# Output of a DFT surrogate for known or invented materials

When Ba$_{3}$CaTi$_{2}$O$_{8}$ [P-3m1] is calculated with ML-r2SCAN meta-GGA, the formation enthalpy is -3.29 eV/atom.
When GdAlSiO [R-3m] is calculated with ML-r2SCAN+rVV10, the formation enthalpy is -1.79 eV/atom.
We ran ML-r2SCAN meta-GGA on Ca2La2Ga6SnGe3Pd2 [P-6m2] and found that its formation enthalpy is -0.67 eV/atom.
We ran ML-r2SCAN+rVV10 on C$_{16}$H$_{13}$F$_{6}$Ag$_{5}$Th [P1] and found that its formation enthalpy is -0.53 eV/atom.
We ran ML-r2SCAN meta-GGA on Mn$_{3}$Al$_{3}$Mo$_{3}$C$_{8}$ [P1] and found that its formation enthalpy is -0.07 eV/atom.
We ran ML-optB86b-vdW on Hf$_{6}$CI$_{12}$ [R-3] and found that its formation enthalpy is -0.84 eV/atom.
When Ca$_{8}$La$_{16}$In$_{6}$Pt$_{3}$ [R-3m] is calculated with ML-r2SCAN meta-GGA, the formation enthalpy is -0.51 eV/atom.
We ran ML-r2SCAN meta-GGA on Ta$_{3}$Ti$_{3}$B$_{4}$ [Amm2] and found that its formation enthalpy is -0.70 eV/atom.